## tetragonal Ba(AsF₆)₂ in P4̄m2
ML-r²SCAN+rVV10 results
effective mass of electrons: 0.9 m₀

## Na2Eu(CO3)F3 in Pbca
ML-r2SCAN results
effective mass of electrons: 31 m₀

## triclinic C₁₁H₁₅N₃O₄S in P1̄
ML-r²SCAN+rVV10 results
effective mass of electrons: 8 m₀

## triclinic K₂Mg(H₂V₂O₇)₂·2H₂O in P1̄
ML-r2SCAN results
effective mass of electrons: 16 m₀

## tetragonal Ca₄MgNiF₁₂ in P4̄
ML-r²SCAN+U results
effective mass of electrons: 34 m₀

## Cu2B2P2I3 in C2/m
ML-r²SCAN+rVV10 results
effective mass of electrons: 0.9 m₀

## Ce2CoGaO6 in P2221
ML-r²SCAN+U results
effective mass of electrons: 13 m₀

## tetragonal CuGa₂O₄ in I4̄2m
ML-r2SCAN results
effective mass of electrons: 6 m₀

## monoclinic KRbTbGa₂H₁₁ in P2₁/c
ML-r2SCAN results
effective mass of electrons: 1.4 m₀

## triclinic C₁₂H₁₆N₂O₂Se in P1̄
ML-r²SCAN+rVV10 results
effective mass of electrons: 5 m₀

## triclinic CsTiTe₃ in P1̄
ML-r²SCAN+rVV10 results
effective mass of electrons: 1.8 m₀

## monoclinic TeH₆C₈SN in P2₁/m
ML-r²SCAN+rVV10 results
effective mass of electrons: 3 m₀